Machine-learning estimates for possibly hypothetical materials

[ML-r2SCAN] Ba2Zn4GaMg3 (P-3): imaginary dielectric function ε2(633 nm) = 15.5
[ML-r²SCAN+rVV10] barium magnesium telluride (BaMgTe4) (P4/nbm, tetragonal): effective mass of conduction electrons within the a–b plane = 0.35 m_e
[ML-r2SCAN] BaCa2NdHfNi6 (I4mm): reflectance at the dip = 45.9 %
[ML-r2SCAN] Cd2ZnSnSe4 (I-4), neutral Se vacancy: total magnetic moment change ΔM upon vacancy formation = -0.001 μB